| Crystal | Space group | Method | Result |
|---|---|---|---|
| BaCa2Ag3P3 | I-4, No. 82 | ML-r2SCAN+rVV10 | effective hole mass 0.33 m_0 |
| MnGe2O6 | Pbcn, No. 60 | ML-DFT-r2SCAN | effective hole mass 3.4 m_0 |
| Rb2KCsI4 | P2/m, No. 10 | ML-r2SCAN+rVV10 | effective hole mass 2.78 m_0 |
| CdCoOS | P2_1/m, No. 11 | ML-DFT-r2SCAN | effective hole mass 1.80 m_0 |
| BaCdPoO | F222, No. 22 | ML-r2SCAN+rVV10 | effective hole mass 0.57 m_0 |
| Ca3Ti2O7 | Cmcm, No. 63 | ML-DFT-r2SCAN | effective hole mass 3.14 m_0 |
| AuScSnS3 | Pnma | ML-HSE06 with spin-orbit coupling where it matters, averaged at 300 K, over all directions | avg. mh* at the HSE06 level 0.45 m_0 |
| Sb2Sn2Te5 | P-3m1, No. 164 | ML-r2SCAN+rVV10 | effective hole mass 0.152 m_0 |
| K3Pb2PaO6 | P-3m1, No. 164 | ML-DFT-r2SCAN | effective hole mass 2.13 m_0 |
| CaRhPO6 | P312, No. 149 | ML-DFT-r2SCAN | effective hole mass 3.9 m_0 |
| C3H5KO4 | P2_1/c, No. 14 | ML-r2SCAN+rVV10 | effective hole mass 11.7 m_0 |
| Zr2I3Br3 | P-62m, No. 189 | ML-r2SCAN+rVV10 | effective hole mass 0.35 m_0 |
| C3H9SBr | P2_1/m, No. 11 | ML-r2SCAN+rVV10 | effective hole mass 5.6 m_0 |
| Ga3SbAs2 | I222, No. 23 | ML-r2SCAN+rVV10 | effective hole mass 0.319 m_0 |
| LiCdAlF6 | C2, No. 5 | ML-r2SCAN+rVV10 | effective hole mass 5.8 m_0 |
| HgSnVO5 | C2/c, No. 15 | ML-r2SCAN+U | effective hole mass 5.5 m_0 |